Estimated by a model fitted to DFT

[estimated HSE06] bixbyite In2O3 (space group Ia-3), Ge on In's site next to interstitial Cu (remark: shallow levels aren't counted): transition level above valence band (+3/+2) = 1.11 eV
[ML-predicted HSE06] hexagonal La2O3 (space group P-3m1), Cd_La substitution paired with nitrogen in place of one oxygen atom (remark: shallow levels aren't counted): ε(-1/-2) referenced to the valence band edge = 2.54 eV
[ML-predicted HSE06] monoclinic ZrO2, substitutional Re on the Zr site immediately neighbouring a single Mo atom replacing Zr (remark: shallow levels aren't counted): +4/+3 level, VBM-referenced = 2.27 eV
[surrogate HSE06] polar orthorhombic HfO2, Sc on Hf's site next to Si on Hf's site (remark: shallow levels aren't counted): ε(-2/-3) referenced to the valence band edge = 5.23 eV
[ML-predicted HSE06] beta-Ga2O3, nearest-neighbour pair of a single Ni interstitial and Nb occupying one Ga site (remark: shallow levels aren't counted): ε(+3/+2) referenced to the valence band edge = 2.08 eV
[ML-predicted HSE06] β-Si3N4, first-neighbour pair formed by the Na interstitial and the Li interstitial (remark: shallow levels aren't counted): thermodynamic charge transition level (0/-2) from the valence band = 5.53 eV
[ML-predicted HSE06] quartz (SiO2) (space group P3221), K_i-Na_i pair (remark: shallow levels aren't counted): ε(+2/0) above the valence band maximum = 5.13 eV
[ML-estimated HSE06] wurtzite GaN (space group P63mc), Ga_i interstitial beside Ta replacing a Ga atom (remark: shallow levels aren't counted): thermodynamic +5/+3 level above the valence band = 0.92 eV
[surrogate HSE06] 4H-SiC, Ti_Si-Mn_i complex (remark: shallow levels aren't counted): transition level above valence band (+2/+1) = 1.01 eV
[surrogate HSE06] fluorite CaF2, Sr substituting for Ca paired with a V_Ca vacancy (remark: shallow levels aren't counted): E(0/-1) − E_VBM = 1.84 eV
[ML-estimated HSE06] 2H-WSe2 (space group P63/mmc), Na_W-Sc_W pair (remark: shallow levels aren't counted): position of the 0/-1 level above the VBM = 0.61 eV
[ML-HSE06] diamond cubic Si (space group Fd-3m), nearest-neighbor pair of a Si atom at an interstitial site and interstitial Fe (remark: shallow levels aren't counted): thermodynamic charge transition level (0/-1) from the valence band = 1.1 eV
[ML-HSE06] wurtzite AlN (space group P63mc), Ge on Al's site next to interstitial vanadium (V, which isn't a vacancy) (remark: shallow levels aren't counted): (0/-) thermodynamic transition level above the valence band edge = 4.7 eV
[surrogate HSE06] cubic Y2O3 (space group Ia-3), first-neighbour pair formed by one N atom in place of a host O atom and one Fe atom in an interstitial position (remark: shallow levels aren't counted): location of ε(0/-1) above the valence band edge = 4.24 eV
[surrogate HSE06] anatase TiO2, interstitial Mn atom in the first coordination shell of the Al-on-Ti substitution (remark: shallow levels aren't counted): +2/+1 thermodynamic level (from VBM) = 2.1 eV
[ML-HSE06] wurtzite ZnO, missing O atom next to a Li interstitial (remark: shallow levels aren't counted): ε(+3/+1) − E_V = 1.14 eV
[ML-predicted HSE06] cubic InP (space group F-43m), Sr_In substitutional defect in the first coordination shell of the W_In substitutional defect (remark: shallow levels aren't counted): ε(+1/0) above the valence band maximum = 0.96 eV
[ML-estimated HSE06] alpha-Al2O3, nearest-neighbor pair of an aluminum vacancy and lithium substituting for aluminum (remark: shallow levels aren't counted): transition level above valence band (-3/-4) = 2.56 eV
[surrogate HSE06] bulk hexagonal BN, N_B-Cu_i pair (remark: shallow levels aren't counted): transition level above valence band (0/-1) = 4.35 eV
[surrogate HSE06] quartz-type GeO2, 1NN complex of substitutional In on the Ge site with the Te_O substitutional defect (remark: shallow levels aren't counted): +2/+1 charge-state transition energy above the VBM = 1.53 eV
[ML-estimated HSE06] Hf0.5Zr0.5O2 in hafnia's polar orthorhombic form, with Hf and Zr in alternate (001) planes, Cu on Hf's site next to K on Zr's site (remark: shallow levels aren't counted): energy of the -2/-3 transition above the valence band top = 2.03 eV
[estimated HSE06] InGaZnO4 (space group P2/m), substitutional Na on the Zn site and one N atom in place of a host O atom side by side, an ordered alloy (remark: shallow levels aren't counted): thermodynamic +3/-1 level above the valence band = 1.55 eV